Estimates, from a fitted model

For each compound: ML-estimated atomic volume [Å³ per atom]; ML-estimated thermal conductivity k [W/(m K)]; ML-estimated melting point T_m [K]; ML-estimated maximum zone-centre phonon frequency [cm^-1]; ML-estimated hardness H [gigapascals]
C9H8SB2 10.84 3.96 501 3337 2.1
Cs3 F3 N3 O9 Sb1 17.72 0.76 571 1476 0.75
Cu₈Ge₅Si₀.₁₂C₃.₈₈O₁₆N₈ 15.18 2.97 883 1808 3.6
Pr1 Sc1 Si1 24.2 5.2 1896 293 3.9
Ba2 O8 P2 Zn1 14.86 1.75 1592 1124 4.8
B1 La1 O6 W1 12.61 3.43 1735 1268 6.6
Ag3 Gd2 Rb1 Se5 25.9 0.58 1328 205 1.3
O6 S1 Te1 12.88 7.3 808 1290 4.7
P1 Rb1 S3 Sr1 27.6 0.90 1089 510 1.5
RbZrPH2O3 15.45 1.53 1062 2449 3.4
K₃H₂.₄F₀.₆Mn (P4₂/mnm) 22.2 1.73 823 983 1.2
Cs0.3Rb1.7NaAl3F12 13.64 2.07 1032 695 2.8
Mg₅Ta₃.₃₉P₀.₆₁O₁₅ 11.38 2.86 1926 978 10
Cl4 Cs2 I2 Pt1 (I4/mmm) 33.1 0.57 715 304 0.8
K₂LiCu₂H₅C₄O₁₄ 11.15 1.86 796 2700 3.1
Hf1 W1 18.70 38.0 2950 163 3.3
Au2 Ba1 F12 16.14 1.20 509 637 1.5
Mn1 O6 Sn1 W1 11.83 3.58 1575 820 6.4
Mo3 O16 Rb2 W2 (Pna2₁) 14.94 1.59 1140 1097 4.2
Zn₀.₀₈Fe₀.₉₂Se₀.₉₆₃ (P4/nmm) 19.76 3.77 1232 282 2.0
Mg1 O4 Se1 12.03 5.2 1164 976 4.8
Ca1 Ga3 Pd2 17.71 27.1 1248 254 5.7
F2 Mg2 O3 Se1 11.78 3.03 1257 806 4.5
As2 F3 H14 In3 O15 10.00 1.60 759 3013 1.5
Ag₀.₈₃Fe₀.₁₇ 16.54 45.2 1044 194 1.9
GaTe0.75Se0.25 28.4 5.4 1115 289 0.9
O₀.₁Si₀.₉Os 13.32 10.9 2009 537 14
Rb2KSiF7 16.32 0.87 905 706 1.5
K4Sn3Au10 24.0 15.6 893 179 1.9
H2 Mg1 O5 W1 11.20 2.45 981 2480 4.3
Ta3I8 33.6 1.11 954 224 1.4
H4 Ni1 Zn1 7.74 12.9 633 1731 3.4